Surrogate-model predictions (not simulated directly):

Lu2CoS4 (Fd-3m) | ML-r2SCAN and HSE06 | IR intensity of the most intense mode 1687 km/mol
cubic Tl₂SeCl₆ (Fm3̄m) | ML-r2SCAN+rVV10 and r2SCAN | IR intensity of the most intense mode 1414 km/mol
tetragonal LaMg₂GaO₅ (I4/mcm) | ML-DFT-r2SCAN | IR intensity of the most intense mode 1277 km/mol
orthorhombic KYMgGa₂Te₂S₄ (Fmm2) | ML-r2SCAN+rVV10 and r2SCAN | IR intensity of the most intense mode 660 km/mol
monoclinic CaVIn₂O₇ (C2) | ML-r2SCAN+U and HSE06 | IR intensity of the most intense mode 1740 km/mol
Sr2PaCdMo4O16 (P-1) | ML-r2SCAN+U and HSE06 | IR intensity of the most intense mode 3122 km/mol
SbAl(BO3)2 (C2) | ML-DFT-r2SCAN | IR intensity of the most intense mode 2542 km/mol
tetragonal MgCdBe₂Te₄ (I4̄) | ML-r2SCAN+rVV10 and HSE06 | IR intensity of the most intense mode 992 km/mol
trigonal Zn₅Te₄S (P3m1) | ML-r2SCAN+rVV10 and r2SCAN | IR intensity of the most intense mode 583 km/mol
monoclinic AgAsIn₂Te₂Se₂ (C2) | ML-r2SCAN+rVV10 and r2SCAN | IR intensity of the most intense mode 245 km/mol
orthorhombic BaCa₃Si₂ (Pmc2₁) | ML-DFT-r2SCAN | IR intensity of the most intense mode 919 km/mol
triclinic Er₂CuTi₄O₁₂ (P1̄) | ML-r2SCAN and HSE06 | IR intensity of the most intense mode 3866 km/mol
triclinic Sr₂Cu₄SiGeS₈ (P1̄) | ML-DFT-r2SCAN | IR intensity of the most intense mode 659 km/mol
orthorhombic SrAg₂SiS₄ (I222) | ML-DFT-r2SCAN | IR intensity of the most intense mode 677 km/mol
trigonal In₂GaTe₄ (P3̄m1) | ML-r2SCAN+rVV10 and PBEsol+U | IR intensity of the most intense mode 359 km/mol
cubic KRbTiCl₆ (Fm3̄m) | ML-r2SCAN+rVV10 and r2SCAN | IR intensity of the most intense mode 1606 km/mol